| Crystal | Symmetry | Theory | Largest squared electromechanical coupling factor for thickness-shear vibration [%] |
|---|---|---|---|
| BeGa2TeS3 | P1 | ML-r2SCAN meta-GGA | 0.7 |
| Ag3GaSiO5 | No. 143 | ML-r2SCAN meta-GGA | 8.1 |
| Lu3ScSe6 | No. 36 | ML-r2SCAN meta-GGA | 0.5 |
| SrMg2Ti2O7 | No. 44 | ML-r2SCAN meta-GGA | 30.6 |
| In2VO4(PO4) | No. 119 | ML-r2SCAN meta-GGA | 2.4 |
| Mg2OSe | No. 122 | ML-r2SCAN meta-GGA | 6.9 |
| Ba2Cu2S5 | No. 33 | ML-r2SCAN meta-GGA | 0.4 |
| K5Zn5As3P2O20 | No. 5 | ML-r2SCAN meta-GGA | 2.7 |
| Mg8Be2CdSe7S5 | I-4m2 | ML-r2SCAN meta-GGA | 2.2 |
| Mg5Be3Zn2Se5S5 | No. 216 | ML-r2SCAN meta-GGA | 0.5 |
| MgZnSeO | No. 156 | ML-r2SCAN meta-GGA | 10.0 |
| Mg2BeZn2S5 | No. 119 | ML-r2SCAN meta-GGA | 1.3 |
| Mo3Te4Se2 | No. 187 | ML-r²SCAN+rVV10 and r²SCAN | 0.0 |
| Ca3ZnTi5O14 | No. 150 | ML-r2SCAN meta-GGA | 0.4 |
| LuAgTe2 | No. 156 | ML-r2SCAN meta-GGA | 3.9 |
| Zr2Pd2InAs | No. 122 | ML-r2SCAN meta-GGA | 0.2 |
| AgLi2O4 | No. 122 | ML-r²SCAN and HSE06 | 0.4 |
| CaZn4O5 | I-43m | ML-r2SCAN meta-GGA | 21.3 |
| TiPdGe | No. 216 | ML-r2SCAN meta-GGA | 0.1 |
| Mg4P6N12Se | No. 217 | ML-r2SCAN meta-GGA | 1.3 |
| RhPS | No. 29 | ML-r2SCAN meta-GGA | 0.2 |
| Sn2ICl3 | No. 20 | ML-r2SCAN meta-GGA | 0.5 |
| CuInSiN4 | No. 82 | ML-r²SCAN+rVV10 and r²SCAN | 3.7 |
| Mg3ZnSe4 | P-43m | ML-r²SCAN+rVV10 and r²SCAN | 2.3 |
| Ca2CrMnO7 | No. 1 | ML-r²SCAN+U and HSE06 | 1.5 |
| BaLi2SiSe3S | P1 | ML-r²SCAN+rVV10 and r²SCAN | 2.7 |
| CaGe3As2 | No. 1 | ML-r2SCAN meta-GGA | 3.4 |
| Be3HgSe4 | No. 215 | ML-r²SCAN+rVV10 and r²SCAN | 0.9 |
| Ca3MgGe5Te14 | No. 150 | ML-r2SCAN meta-GGA | 0.8 |
| CaBe6CdS8 | No. 8 | ML-r²SCAN+rVV10 and r²SCAN | 1.8 |
| Ge2IF3 | No. 20 | ML-r2SCAN meta-GGA | 1.5 |
| Pb2TiO(SO3)2ClF | No. 4 | ML-r2SCAN meta-GGA | 2.7 |